Rough figures, taken from calculations and perturbed at random

## polar orthorhombic HfO2, Ti on Hf's site next to Zr on Hf's site
approximate HSE06 results
binding energy with pair and constituents neutral: 0.27 eV